Surrogate-model predictions

Calculations on B on the Sn site adjacent to Te on the O site in rutile SnO2 (space group P4_2/mnm) with ML-predicted HSE (remark: shallow levels aren't counted) yield a (+/-) defect level above the top of the valence band of 1.9 eV.

Calculations on interstitial Zn (Zn_i) diffusion in 3C-SiC (space group F-43m) (charge state 0) with ML-predicted r²SCAN yield a migration barrier of 2.08 eV.

Calculations on B on the Zn site adjacent to P on the Te site in ZnTe with ML-HSE yield a pairing energy (B_Zn^+ + P_Te^- -> (B_Zn–P_Te)^0, energy cost of separating the pair) of 0.52 eV.

With surrogate HSE, we obtain for Zn on the Si site adjacent to a H interstitial in quartz (SiO2) (space group P3_221) (remark: shallow levels aren't counted) a (-/3-) defect level above the top of the valence band of 7.5 eV.

Calculations on Fe on the Al site adjacent to a C interstitial in sapphire (Al2O3) with ML-predicted HSE yield a pairing energy (Fe_Al^- + C_i^2- -> (Fe_Al–C_i)^3-, energy cost of separating the pair) of 0.28 eV.

Calculations on a substitutional Bi atom adjacent to a Cl interstitial in C (space group Fd-3m) with ML-estimated HSE (remark: shallow levels aren't counted) yield a (2+/+) defect level above the top of the valence band of 1.53 eV.

Calculations on interstitial La (La_i) diffusion in ordered zinc blende Si0.5Ge0.5 (space group F-43m) (charge state +3) with surrogate r²SCAN yield a migration barrier of 1.62 eV.

With ML-estimated HSE, we obtain for C on N's site next to Na on B's site in h-BN (space group P63/mmc) (remark: shallow levels aren't counted) a (2+/+) defect level above the top of the valence band of 0.99 eV.

With ML-predicted r²SCAN, we obtain for interstitial Ag (Ag_i) diffusion in rhombohedral LiTaO3 (space group R3c) (charge state 0) a migration barrier of 1.23 eV.

With ML-estimated HSE, we obtain for a Ga self-interstitial adjacent to a Ga self-interstitial in β-Ga2O3 a pairing energy (Ga_i^+ + Ga_i^+ + 2 e⁻ -> (Ga_i–Ga_i)^0, energy cost of separating the pair) of 0.69 eV.

Calculations on a missing Se atom adjacent to a Na interstitial in ZnSe with surrogate HSE yield a pairing energy (v_Se^2+ + Na_i^+ -> (v_Se–Na_i)^3+, energy cost of separating the pair) of -0.69 eV.

With ML-HSE, we obtain for Be on the Ga site adjacent to a H interstitial in GaN a pairing energy (Be_Ga^- + H_i^+ -> (Be_Ga–H_i)^0, energy cost of separating the pair) of 1.64 eV.

With estimated HSE, we obtain for interstitial Au (Au_i) diffusion in monoclinic ZrO2 (space group P2_1/c) (charge state +2) a migration barrier of 3.12 eV.

With ML-estimated HSE, we obtain for Ta on the Hf site adjacent to a Cu interstitial in polar orthorhombic HfO2 (space group Pca2_1) a pairing energy (Ta_Hf^3- + Cu_i^- -> (Ta_Hf–Cu_i)^4-, energy cost of separating the pair) of 0.78 eV.

Calculations on a substitutional C atom adjacent to a substitutional Cu atom in Ge with ML-predicted HSE yield a pairing energy (C_Ge^0 + Cu_Ge^- -> (C_Ge–Cu_Ge)^-, energy cost of separating the pair) of 0.36 eV.

Calculations on C on N's site next to Na on Si's site in beta-Si3N4 (space group P63/m) with estimated HSE yield a pairing energy (C_N^0 + Na_Si^2- -> (C_N–Na_Si)^2-, energy cost of separating the pair) of 1.45 eV.

With ML-predicted HSE, we obtain for F on the O site adjacent to Ta on the Zr site in ordered Hf0.5Zr0.5O2 (space group Pc) (ordered alloy structure) a pairing energy (F_O^- + Ta_Zr^3- -> (F_O–Ta_Zr)^4-, energy cost of separating the pair) of 0.38 eV.

Calculations on Al on the Si site adjacent to Be on the Si site in sinoite (Si2N2O) with estimated HSE yield a pairing energy (Al_Si^- + Be_Si^0 -> (Al_Si–Be_Si)^-, energy cost of separating the pair) of 0.63 eV.

Calculations on C on Hf's site next to interstitial H in HfSiO4 (space group I41/amd) with estimated HSE yield a pairing energy (neutral pair from neutral constituents, energy cost of separating the pair) of 3.78 eV.

With estimated HSE, we obtain for a missing O atom adjacent to a Ni interstitial in cuprite (Cu2O) a pairing energy (v_O^0 + Ni_i^2+ -> (v_O–Ni_i)^2+, energy cost of separating the pair) of 0.62 eV.

With ML-predicted HSE, we obtain for S on As's site next to interstitial B in cubic BAs (space group F-43m) a pairing energy (EF at midgap, energy cost of separating the pair) of 1.3 eV.

Calculations on W on the Ca site adjacent to a missing Ca atom in alpha-CaF2 with surrogate HSE (remark: shallow levels aren't counted) yield a (2+/+) defect level above the top of the valence band of 0.92 eV.

Calculations on Cd on the Zn site adjacent to Li on the Zn site in ZnO with ML-HSE yield a pairing energy (EF at midgap, energy cost of separating the pair) of 0.04 eV.

With estimated HSE, we obtain for Be on the Ti site adjacent to a missing O atom in anatase (TiO2) a pairing energy (Be_Ti^0 + v_O^2+ -> (Be_Ti–v_O)^2+, energy cost of separating the pair) of 0.81 eV.